Estimated by a model fitted to DFT

Formula	Symmetry	Case	Theory	Remark	Result
corundum (aluminum oxide)	-	Sn_Al–C_Al center	surrogate HSE06 hybrid DFT	-	binding energy (positive if they attract) (C_Al(-3) + Sn_Al(-1) → C_Al–Sn_Al(-4)) 1.8 eV
HZO	No. 7	Si_Zr–Ga_Hf center, ordered alloy structure	ML-estimated HSE06 hybrid DFT	shallow levels aren't counted	transition level above valence band (+1/0) 0.8 eV
monoclinic hafnia	No. 14	Cr_i–Si_Hf center	ML-HSE06 hybrid DFT	shallow levels aren't counted	transition level above valence band (+2/+1) 2.95 eV
wurtzite aluminum nitride	-	H_i–Sb_Al center	ML-estimated HSE06 hybrid DFT	-	binding energy (positive if they attract) (between neutral defects) 2.56 eV
4H-silicon carbide	-	complex of Ni at an interstitial site and substitutional vanadium on the C site	ML-HSE06 hybrid DFT	shallow levels aren't counted	transition level below conduction band (0/-1) 0.52 eV
wurtzite gallium nitride	-	N_i–Be_Ga center	estimated HSE06 hybrid DFT	-	binding energy (positive if they attract) (Fermi level at the conduction band's bottom) 0.34 eV
diamond-cubic germanium	-	N_i–Ga_Ge center	ML-HSE06 hybrid DFT	-	binding energy (positive if they attract) (Fermi level at mid-gap) 0.65 eV
diamond cubic silicon	-	K_i–F_i center	ML-HSE06 hybrid DFT	-	binding energy (positive if they attract) (between neutral defects) 1.54 eV
monoclinic zirconium dioxide	No. 14	C_Zr–B_Zr center	ML-HSE06 hybrid DFT	-	binding energy (positive if they attract) (B_Zr(-1) + C_Zr(-4) → B_Zr–C_Zr(-5)) 0.34 eV
alpha-quartz silica	No. 154	Cu_i–Be_Si center	ML-predicted HSE06 hybrid DFT	-	binding energy (positive if they attract) (Fermi level at the conduction band's bottom) -0.51 eV
TiO2	P42/mnm	Fe migration by the vacancy mechanism, rutile, on Ti's site, paired with a vacancy of Ti, charge 0	ML-predicted r2SCAN meta-GGA	-	migration barrier 1.86 eV